Machine-learning estimates, not calculations

When Fm-3m Ag(110) on P63/mmc MgMoN2(10-10) is calculated with ML-r2SCAN+rVV10 (remark: this method failed a lab check: work of separation), the work of separation W_sep is 1.41 J/m2.
We ran ML-r2SCAN+rVV10 on Ag2BaSnSe4(001) with a niobium ditelluride (10-1) overlayer (remark: this method failed a lab check: work of separation) and found that its work of separation W_sep is 0.25 J/m2.
We ran ML-r2SCAN+rVV10 on P63/mmc Zr2InN(10-10) on Pbcn W2C(010) and found that its work of separation W_sep is 3 J/m2.
When Im-3m Fe(110) on Cmcm DyCl3(010) is calculated with ML-r2SCAN+rVV10 (remark: this method failed a lab check: work of separation), the work of separation W_sep is 0.87 J/m2.
When lanthanum oxychloride (001) with a ScNi2(111) overlayer is calculated with ML-r2SCAN+rVV10 (remark: this method failed a lab check: work of separation), the work of separation W_sep is 0.57 J/m2.
When ScAlN2(100) [wurtzite (11-20)] with a zirconium ditelluride (0001) overlayer is calculated with ML-r2SCAN+rVV10 (remark: this method failed a lab check: work of separation), the work of separation W_sep is 0.67 J/m2.
When MgAu(110) with a gallium(001) overlayer is calculated with ML-r2SCAN+rVV10, the work of separation W_sep is 1.55 J/m2.
We ran ML-r2SCAN+rVV10 on I4/mmm Sr3Ti2O7(001) on Fd-3m Ge(110) and found that its work of separation W_sep is 0.77 J/m2.
When magnesium(0001) on an Al-ended vanadium aluminum carbide (0001) substrate is calculated with ML-r2SCAN+rVV10 (remark: this method has passed no lab check, and failed one on pairs that react), the work of separation W_sep is 1.68 J/m2.
We ran ML-r2SCAN+rVV10 on P-62m Pt2Ge(10-10) on Pna21 ZnGeN2(100) (remark: this method failed a lab check: work of separation) and found that its work of separation W_sep is 2.27 J/m2.
When potassium antimonide (0001) with a LaPb3(111) overlayer is calculated with ML-r2SCAN+rVV10 (remark: this method failed a lab check: work of separation), the work of separation W_sep is 0.43 J/m2.
When Pnma PtSi(011) on P63/mmc Ti3AlC2(0001) is calculated with ML-r2SCAN+rVV10, the work of separation W_sep is 4.02 J/m2.
We ran ML-r2SCAN+rVV10 on cubic cadmium selenide (100) with a tin(100) overlayer (remark: this method failed a lab check: work of separation) and found that its work of separation W_sep is 0.57 J/m2.
We ran ML-r2SCAN+rVV10 on magnesium stannide (110) with a potassium hexachloroplatinate (110) overlayer and found that its work of separation W_sep is 0.65 J/m2.
When iridium monosilicide (011) with a Hf3Si2(100) overlayer is calculated with ML-r2SCAN+rVV10, the work of separation W_sep is 3.6 J/m2.
When aluminum(111) with a niobium phosphide (001) overlayer is calculated with ML-r2SCAN+rVV10, the work of separation W_sep is 3.75 J/m2.
We ran ML-r2SCAN+rVV10 on Cmcm ZrSi(001) on C2/m Nb6C5(021) and found that its work of separation W_sep is 3.23 J/m2.
We ran ML-r2SCAN+rVV10 on Ni3Sn4(001) with a cubic niobium nitride (100) overlayer and found that its work of separation W_sep is 1.69 J/m2.
When RbHoO2(10-14) with a Zr2Se(100) overlayer is calculated with ML-r2SCAN+rVV10 (remark: this method failed a lab check: work of separation), the work of separation W_sep is 0.88 J/m2.
When cubic copper(I) iodide (111)A with a silver(111) overlayer is calculated with ML-r2SCAN+rVV10 (remark: this method failed a lab check: work of separation), the work of separation W_sep is 0.68 J/m2.
We ran ML-r2SCAN+rVV10 on copper gallium sulfide (101) with a thorium(100) overlayer (remark: this method failed a lab check: work of separation) and found that its work of separation W_sep is 2.16 J/m2.
When cadmium tin arsenide (110) with a trititanium aluminide (10-10) overlayer is calculated with ML-r2SCAN+rVV10 (remark: this method failed a lab check: work of separation), the work of separation W_sep is 2.56 J/m2.
We ran ML-r2SCAN+rVV10 on YCu5(10-10) with an osmium(10-11) overlayer and found that its work of separation W_sep is 4.25 J/m2.
We ran ML-r2SCAN+rVV10 on R-3m Bi4Se3(0001) on P63/mmc CuS(0001) and found that its work of separation W_sep is 0.69 J/m2.